According to ML-r2SCAN, Ru<sub>2</sub>IrIn<sub>12</sub>Ba (space group R-3) has a modulus of rigidity (G) of 32.4 GPa.